Estimated by a model fitted to DFT

| Compound | Theory | Remark | Work of separation [J/m²] |
|---|---|---|---|
| P4/mmm CoPt (001) with an I4/mcm Pt3Ge (112) overlayer | ML-predicted r2SCAN+rVV10 | - | 4.2 |
| Tl (0001) on Al-ended Ti2AlC (0001) | ML-predicted r2SCAN+rVV10 | this method has passed no lab check, and failed one on pairs that react | 1.1 |
| Pm-3m HfIr3 (110) with a P6/mmm LaZn5 (0001) overlayer | ML-predicted r2SCAN+rVV10 | - | 4.2 |
| Pm-3m TbMg(110) on Pmc21 InGaN2(100) [wurtzite (11-20)] | ML-predicted r2SCAN+rVV10 | this method failed a lab check: work of separation | 2.6 |
| P6/mmm LaGa2 (0001) with a Pnma Pt3Ge2 (100) overlayer | ML-predicted r2SCAN+rVV10 | - | 3.3 |
| Cmcm TaB (111) with a Fm-3m Pb (100) overlayer | ML-predicted r2SCAN+rVV10 | - | 1.9 |
| F-43m AlP (111)A with a P-3m1 Ni2In3 (0001) overlayer | ML-predicted r2SCAN+rVV10 | this method failed a lab check: work of separation | 1.7 |
| P2_13 PtAl (100) with a Fddd TiSi2 (111) overlayer | ML-predicted r2SCAN+rVV10 | - | 2.6 |
| Al (001) on α-silicon nitride-structured Si3N4 (0001) | ML-predicted r2SCAN+rVV10 | this method failed its lab check | 2 |
| P3_121 Se (10-10) with a Fm-3m MgSe (100) overlayer | ML-predicted r2SCAN+rVV10 | - | 0.3 |
| Cmce CoGe2(110) on Fm-3m CaF2(110) | ML-predicted r2SCAN+rVV10 | this method failed a lab check: work of separation | 0.5 |
| Pm-3m SrMg(111) on P63mc MoN(11-20) | ML-predicted r2SCAN+rVV10 | - | 2.6 |